To the reader: each result here is what a machine-learned model estimates the named functional would give, not a calculation or measurement. Some random noise has been added.

For reference, the ML-DFT (r2SCAN) relaxed film-substrate work of separation for La (111)/rock salt-structured HfC (001) with O at an areal density of 12.8 nm^-2 between film and substrate (remark: not checked against measurements) is about 0.6 J m⁻².
In the ML-DFT (r2SCAN) description of Cd (0001) on B-terminated CuAl2-structured Ta2B (001) with 7.0 atoms of F per square nanometre trapped beneath the film (remark: not checked against measurements), the interfacial work of separation is 0.3 J m⁻².
In the case of Bi (0001)/ZrO2 (001) (baddeleyite type) with 3.7 atoms of S per square nanometre between film and substrate (remark: not checked against measurements), the work of adhesion (energy per area to part the interface into relaxed surfaces, leaving the impurity where the energy is lower) from ML-DFT (r2SCAN) is about 0.21 J m⁻².
When CuZn (110) in contact with HfO2 (111) (baddeleyite type) across an interface containing O at an areal density of 2.1 nm^-2 (remark: this method failed a lab check: a work of adhesion's change between two substrates) is treated with ML-r2SCAN+rVV10, the relaxed separation energy per unit area is 1.4 J m⁻².
Question: For the interface between Sb (0001) and bixbyite-structured Sc2O3 (110) containing a sheet density of 1.2e15 H atoms per cm² (remark: not checked against measurements), what is the relaxed interfacial work of separation in ML-DFT (r2SCAN)? Answer: 0.09 J m⁻².
Result for the Sn (100)/TiSi2 (010) (C54 type) stack with Si at 13.1 atoms per nm² between the layers (remark: this method has passed no lab check, and failed one on pairs that react), ML-r2SCAN+rVV10 level, impurity-modified work of separation: 1.25 J m⁻².
Question: For Ag (111) bonded to Ta-terminated TaN (0001) (ε-TaN type) with 3.2 O atoms per square nanometre in between (remark: this method has passed no lab check, and failed one on pairs that react), what is the work of adhesion (energy per area to part the interface into relaxed surfaces, leaving the impurity where the energy is lower) in ML-r2SCAN+rVV10? Answer: about 2.1 J m⁻².
Estimated separation energy per unit area (after relaxation, impurity kept on the side that minimizes the energy) for Cu (111) deposited over 5.1 atoms/nm² of C on rutile-structured MgF2 (110) (remark: this method failed a lab check: a work of adhesion's change between two substrates) (ML-r2SCAN+rVV10): 0.7 J m⁻².
ML-DFT (r2SCAN) work of separation after relaxation for Cu (111) on Co2Si-structured Ni2Si (210) with B at a coverage of 1/3 ML trapped beneath the film (remark: not checked against measurements): 2.8 J m⁻².
